Output of a DFT surrogate:

CoH19C25N11O6 [I-4], (100) face
functional: ML-r2SCAN+rVV10
IP: 5.62 eV